Machine-learning estimates, not calculations

Within ML-predicted r²SCAN+rVV10, F-43m BeTe(100) on Pm-3m SrTiO3(110) is found to have a work of separation W_sep of 1.4 J/m².
Within ML-predicted r²SCAN+rVV10, the ThTe(110) (Pm-3m)/Zr5Ge3(10-10) (P63/mcm) interface is found to have a work of separation W_sep of 2.6 J/m².